Surrogate-model predictions for materials that may not exist (not calculations):

zinc-blende AlSb(110) grown on cubic GaAs(100), coincidence cell 2
functional: ML-r2SCAN+rVV10 with HSE06 band edges
valence band discontinuity ΔEv (positive if higher in the film): 0.00 eV

cubic BaZrO3(110) grown on hexagonal WS2(0001)
functional: ML-r2SCAN+rVV10 with HSE06 band edges
valence band discontinuity ΔEv (positive if higher in the film): -1.68 eV